Values estimated by a neural network

With ML-r2SCAN+rVV10 with HSE06 band edges, we obtain for BeS(110) covered by NbBO₄(100) a valence offset (film less substrate) of -2.23 eV.
Calculations on SrCN₂(011̄2) covered by RbF(100) with ML-r2SCAN+rVV10 with HSE06 band edges yield a valence offset (film less substrate) of -3.71 eV.
With ML-r2SCAN+rVV10 with HSE06 band edges, we obtain for Si(111) covered by Cs₂PtCl₆(100) a valence offset (film less substrate) of -1.36 eV.
With ML-r2SCAN+rVV10 with HSE06 band edges, we obtain for Ga₂Te₅(101) covered by Bi₂O₂Se(103) a valence offset (film less substrate) of -0.68 eV.
Calculations on Cc BiScO3(010) on F-43m TiNiSn(110), fit 2 with ML-r2SCAN+rVV10 with HSE06 band edges yield a valence offset (film less substrate) of -2.53 eV.
With ML-r2SCAN+rVV10 with HSE06 band edges, we obtain for YTaO₄(010) covered by Cu₂HgSiTe₄(001) a valence offset (film less substrate) of 4.07 eV.
With ML-r2SCAN+rVV10 with HSE06 band edges, we obtain for CuAlS₂(110) covered by SnSe₂(0001) a valence offset (film less substrate) of -0.15 eV.
Calculations on rhombohedral InSe(0001) covered by GeSe(100) with ML-r2SCAN+rVV10 with HSE06 band edges yield a valence offset (film less substrate) of 0.76 eV.
With ML-r2SCAN+rVV10 with HSE06 band edges, we obtain for SnS₂(0001) covered by Ca₃VN₃(010) a valence offset (film less substrate) of 1.33 eV.
Calculations on CuInSe₂(110) covered by LaCuOS(001) with ML-r2SCAN+rVV10 with HSE06 band edges yield a valence offset (film less substrate) of 0.00 eV.
Calculations on OsSb₂(110) covered by Y₂O₃(110) with ML-r2SCAN+rVV10 with HSE06 band edges yield a valence offset (film less substrate) of -2.39 eV.
Calculations on P-3m1 SrZn2P2(10-11) on Pm-3m SrTiO3(100) with ML-r2SCAN+rVV10 with HSE06 band edges yield a valence offset (film less substrate) of 3.05 eV.
Calculations on PbF₂(110) covered by AlSb(110) with ML-r2SCAN+rVV10 with HSE06 band edges yield a valence offset (film less substrate) of 3.84 eV.
With ML-r2SCAN+rVV10 with HSE06 band edges, we obtain for P-3m1 Ba5Nb4O15(0001) on Pnnm InS(010) a valence offset (film less substrate) of 0.42 eV.
With ML-r2SCAN+rVV10 with HSE06 band edges, we obtain for Fm-3m MgS(100) on R-3 SbI3(10-11) a valence offset (film less substrate) of 0.28 eV.
With ML-r2SCAN+rVV10 with HSE06 band edges, we obtain for SiC(110) (F4̄3m) covered by SrF₂(110) a valence offset (film less substrate) of -5.06 eV.